Machine-learning estimates, not calculations

ML-HSE06 predicts that Sc substituting C and migrating via a C vacancy with charge +3 in 3C-SiC has a migration barrier of 5.66 eV. ML-r2SCAN gives the Ta_Ga–V_Ga complex with charge -1 in GaP (F-43m) (zinc-blende) a kinetic barrier to long-range diffusion of 2.17 eV.